# A fitted model's guesses for real and hypothetical materials (not simulated directly)

Calculations on a hydrogen interstitial in K4Sr2H15Pt2Rh [C2/c, monoclinic] with ML-r2SCAN with HSE06 band edges (remark: further charges may be stable) yield an acceptor level (-/0) above E_v of 2.6 eV. With ML-r2SCAN+rVV10, we obtain for the (11-20) Rb3N2F9 surface [P321, trigonal] a γ_surf of 0.2 J/m^2. With ML-r2SCAN+rVV10, we obtain for Au(111)/CdO(100) (remark: this method failed a lab check) an interfacial work of separation of 1.1 J/m^2. With ML-DFT (r2SCAN), we obtain for LaNi4Si2 [P63/mmc] an E_f of -0.6 eV per atom. Calculations on lithium on the magnesium site in magnesium mercury cadmium telluride MgHg2CdTe4 [I-42m, tetragonal] (in the growth limit that most favours this defect) with ML-r2SCAN+rVV10 with HSE06 band edges (remark: further charges may be stable) yield a midgap formation energy of 0.3 eV. With ML-DFT (r2SCAN), we obtain for AuSn4AgIn6Ba3 [P-4m2, tetragonal] an E_f of -0.5 eV per atom. With ML-DFT (r2SCAN), we obtain for Al2PtZn intermetallic [Pbam, orthorhombic] an E_f of -0.6 eV per atom. Calculations on La6Ru7Rh7 intermetallic [P4mm, tetragonal] with ML-DFT (r2SCAN) yield an E_f of -0.3 eV per atom. Calculations on the (10-11) surface plane of Zn3Pt intermetallic [P63/mmc, hexagonal] with ML-DFT (r2SCAN) yield a γ_surf of 1.2 J/m^2. Calculations on the (010) surface plane of thallium zinc iodide TlZnI3 [P1, triclinic] (from the bulk band edges) with ML-r2SCAN+rVV10 yield an ionisation energy of 6.3 eV. With ML-r2SCAN, quasi-harmonic to first order, we obtain for BaPd3Ag2 [P6/mmm] a r2SCAN-calculated average linear thermal expansivity at room temperature of 15 ppm/°C. Calculations on the (001) IrSc5C3O15 surface [P-1, triclinic] with ML-DFT (r2SCAN) yield an O adsorption energy (r2SCAN) of 2.1 eV. Calculations on KTaO3/Ca0.5Pb0.5Hf0.75Ti0.25O3, (001) orientation, at the in-plane lattice constant of PbHfO3 with an ML model of a dielectric-dependent hybrid+SOC (remark: this method failed a lab check) yield an E_v(KTaO3) - E_v(Ca0.5Pb0.5Hf0.75Ti0.25O3) of -0.8 eV. With ML-DFT (r2SCAN), we obtain for BaMgRuSn2 intermetallic [P4/mmm, tetragonal] a free-carrier plasma frequency of 2.5 eV. With ML-r2SCAN with hybrid band edges, we obtain for amorphous Sc0.7Y0.3O0.91N0.39 on top of Ge7Sn (remark: a learned potential made the glass; this method failed a lab check) an E_c(Sc0.7Y0.3O0.91N0.39) - E_c(Ge7Sn) of 2.4 eV. With ML-r2SCAN+rVV10 with HSE06 band edges, we obtain for Rb2TeCl6(110) deposited on cubic CdS(110) an E_v(Rb2TeCl6) - E_v(CdS) of -1.0 eV.